Values estimated by a neural network for materials that may not exist (not simulated directly)

| Crystal | Space group | Functional | Effective mass of holes in the a–b plane [mₑ] |
|---|---|---|---|
| ThSnS3 | R-3 | ML-r2SCAN+rVV10 | 0.70 |
| Rb4K3NaBr8 | R-3m | ML-r2SCAN+rVV10 | 3.5 |
| Sr2MnPuO6 | R3 | ML-r2SCAN+U | 1.96 |
| BaLaPTe | R3m | ML-r2SCAN+rVV10 | 0.69 |
| CsK2NaMg2H8 | R-3m | ML-DFT-r2SCAN | 1.50 |
| NdHBrCl | P-3m1 | ML-r2SCAN+rVV10 | 2.35 |
| strontium chromite | P4/mbm | ML-r2SCAN+U | 2.61 |
| La3BeSbSe7 | P63 | ML-DFT-r2SCAN | 1.50 |
| Cu2InO4 | I41/a | ML-r2SCAN+U | 5.7 |
| BaMoO4 | I41/a | ML-DFT-r2SCAN | 3.2 |
| Cs2MgMn2O6 | R-3 | ML-r2SCAN+U | 4.3 |
| Mg6MnN5 | P63/mcm | ML-DFT-r2SCAN | 17.9 |
| RbSr2LaTi4O12 | P-42m | ML-DFT-r2SCAN | 2.03 |
| CaNi2O2 | I41/amd | ML-DFT-r2SCAN | 2.46 |
| RbZnSb | P-6m2 | ML-r2SCAN+rVV10 | 0.222 |
| CsSbO3 | P6322 | ML-r2SCAN+rVV10 | 6.2 |
| Na2BaSnS4 | I-42m | ML-r2SCAN+rVV10 | 1.30 |
| K2RbIn3F12 | R-3m | ML-DFT-r2SCAN | 14.9 |
| Sr3InGaO6 | R-3c | ML-DFT-r2SCAN | 5.7 |
| RbAtH6 | R-3m | ML-r2SCAN+rVV10 | 1.51 |
| CsRb3K4Cl8 | R-3m | ML-r2SCAN+rVV10 | 4.0 |
| CuCr(SO4)2 | P-3 | ML-r2SCAN+U | 15.0 |
| Cs3CuSiN7 | P63 | ML-DFT-r2SCAN | 7.6 |
| BaSrS2 | P4/nmm | ML-r2SCAN+rVV10 | 0.90 |
| Na2GaAlO4 | P-3m1 | ML-DFT-r2SCAN | 2.45 |
| NaTlAg2Se2 | P-3m1 | ML-r2SCAN+rVV10 | 0.39 |
| gallium(III) phosphate | P3121 | ML-DFT-r2SCAN | 13.6 |
| BaCaS2 | P4/mmm | ML-r2SCAN+rVV10 | 0.84 |
| CrZrTiO6 | P42nm | ML-r2SCAN+U | 1.98 |
| Y6NpO12 | R-3 | ML-DFT-r2SCAN | 16.9 |
| K2TiI2Br4 | I4/mmm | ML-r2SCAN+rVV10 | 1.53 |
| TlSrTeCl | R3m | ML-r2SCAN+rVV10 | 0.82 |